Approximate values: calculated results with some random noise added.

Density functional theory with approximate DFT (r2SCAN) puts the dopant energy at the interface relative to that in bulk GaN for Ge in place of Al or Ga at the interface of Al0.25Ga0.75N on GaN(0001) (2.85×10¹⁴ per cm²) at about 0.03 eV.
With the approximate DFT (r2SCAN) functional, the dopant energy at the interface relative to that in bulk In0.5Al0.5As for zinc incorporated on aluminum, gallium or indium sites at the interface between In0.5Al0.5As and the In0.5Ga0.5As(001) substrate (1.44 × 10¹⁴ atoms per square centimeter) works out to about -0.27 eV.
Checked the approximate DFT (r2SCAN) ΔE_seg (bulk Ge → interface) for Na as an interstitial at the interface of Si0.5Ge0.5 on Ge(001) (0.78×10¹⁴ per cm²) (remark: the alloy is an ordered stand-in) and got about -0.1 eV.
We report the approximate hybrid DFT (HSE06) ΔE_seg (bulk Si → interface) for the GaP/Si(001) heterojunction with Al replacing an interfacial Si atom (1.69 × 10¹⁴ atoms per square centimeter) as -1.1 eV.
For the Ge/Si0.25Ge0.75(001) heterojunction with an interfacial Ge or Si atom replaced by P (0.79 × 10¹⁴ atoms per square centimeter) (remark: the alloy is an ordered stand-in), we find the approximate DFT (r2SCAN) dopant energy at the interface relative to that in bulk Si0.25Ge0.75 to be about 0.0 eV.
Approximate hybrid DFT (HSE06) puts the ΔE_seg (bulk Si → interface) for the GaP/Si(001) heterojunction with Se replacing an interfacial Si atom (1.69 × 10¹⁴ atoms per square centimeter) at about -0.20 eV.
Question: For the Ge/Si0.25Ge0.75(001) heterojunction with an interfacial Ge or Si atom replaced by Te (1.59 × 10¹⁴ atoms per square centimeter) (remark: the alloy is an ordered stand-in), what is the dopant energy at the interface relative to that in bulk Si0.25Ge0.75 in approximate DFT (r2SCAN)? Answer: -0.1 eV.
Modelling zinc incorporated on aluminum, gallium or indium sites at the interface between In0.5Al0.5P and the In0.5Ga0.5P(001) substrate (1.55 × 10¹⁴ atoms per square centimeter) with approximate DFT (r2SCAN), one finds that the dopant energy at the interface relative to that in bulk In0.5Al0.5P is -0.17 eV.
